Machine-learning estimates, not calculations

Task: estimate the estimated HSE06 result for Re on Ga's site next to interstitial Ga in wurtzite GaN.
Answer: charge-conserving binding energy for Re_Ga(-1) + Ga_i(+1) → Re_Ga–Ga_i(0) 2.42 eV

Task: estimate the estimated HSE06 result for the Zr-on-Hf substitution and interstitial Ni side by side in monoclinic HfO2.
Answer: binding energy associated with Zr_Hf(0) + Ni_i(-1) → Zr_Hf–Ni_i(-1) 0.26 eV

Q: What does surrogate HSE06 give for the Cu interstitial and the V_O defect side by side in alpha-quartz SiO2?
A: The binding energy (positive if they attract) (v_O(0) + Cu_i(+1) → v_O–Cu_i(+1)) is 0.85 eV.

Q: What does ML-predicted HSE06 give for a complex of Sn substituting for Ga and a Li atom at an interstitial site in beta-Ga2O3?
A: The reaction energy gain for Sn_Ga(+1) + Li_i(+1) + 2 e⁻ → Sn_Ga–Li_i(0) is -0.27 eV.

Task: estimate the ML-predicted HSE06 result for Ti at a site normally held by Al directly beside Te at a site normally held by N in wurtzite AlN [P63mc].
Answer: binding energy of the -1 complex 1.41 eV

Q: What does surrogate HSE06 hybrid DFT give for substitutional vanadium neighboring substitutional Al in diamond cubic silicon?
A: The association energy (positive if bound) for (Al_Si–vanadium_Si)× from Al_Si′ + vanadium_Si• is 0.86 eV.

Task: estimate the ML-HSE06 result for a W atom occupying a Mo site beside Re at a Mo site in bulk 2H-MoS2.
Answer: energy lowering upon pairing, Re_Mo(+1) + W_Mo(0) → Re_Mo–W_Mo(+1) -0.19 eV

Q: What does estimated HSE06 give for the As_Al-Sr_Al pair in corundum (Al2O3)?
A: The pair binding energy at total charge +3 is 0.04 eV.

Task: estimate the ML-estimated HSE06 result for the Zn-on-Zr substitution and a single Si atom replacing Zr on neighbouring sites in HfZrO4 [Pc] (an ordered alloy).
Answer: binding energy of the pair in charge state -2 0.64 eV